Output of a DFT surrogate for materials that may not exist.

rhombohedral MgAgPF8 [R-3m, No. 166] was studied in ML-r²SCAN+rVV10, where its average elastic wave velocity vm equals 2.1 km/s.
Al2V3In12Cu11Sn4 [Im-3m] was studied in ML-DFT-r2SCAN, where its magnetic moment per atom equals 0.00 μ_B/atom.
Within ML-r²SCAN+rVV10 and r²SCAN, tetragonal AgIn5Te4S4 [P-42m, No. 111] is found to have a maximum clamped-film piezoelectric constant e31,f of 0.25 C/m2.
trigonal Ti8Hf2C3N3 [P-3m1, No. 164] was studied in ML-DFT-r2SCAN, where its real dielectric function ε1(633 nm) equals 2.